Estimates for ideal, clean interfaces

ML-predicted r2SCAN+rVV10 predicts that tantalum nitride (101̄1) [P6̄2m]/orthorhombic Ru₅Si₃(010) has a work of separation (WoS) of 3.3 J m⁻².
ML-predicted r2SCAN+rVV10 gives tetragonal palladium sulfide (101)/pyrite-type ruthenium ditelluride (110) a work of separation (WoS) of 1.5 J m⁻².
ML-predicted r2SCAN+rVV10 predicts that monoclinic niobium triselenide (001)/rhombohedral PdCoO₂(011̄5) has a work of separation (WoS) of 1.5 J m⁻².
ML-predicted r2SCAN+rVV10 gives cubic lead sulfide (110)/orthorhombic rhodium(III) sulfide (010) a work of separation (WoS) of 0.8 J m⁻².
ML-predicted r2SCAN+rVV10 predicts that trigonal Ni₂In₃(101̄0)/cementite-type Cr₃C(001) has a work of separation (WoS) of 3.8 J m⁻².
ML-predicted r2SCAN+rVV10 gives tetragonal CoPt(101)/orthorhombic palladium disulfide (001) (remark: this method failed a lab check: work of separation) a work of separation (WoS) of 1.2 J m⁻².
ML-predicted r2SCAN+rVV10 gives Ca(001) on VN(110) (rock salt structure) (remark: this method has passed no lab check, and failed one on pairs that react) an interfacial cleavage energy of 2.6 J m⁻².
ML-predicted r2SCAN+rVV10 gives bcc molybdenum(111)/B2 TbMg(100) a work of separation (WoS) of 3.3 J m⁻².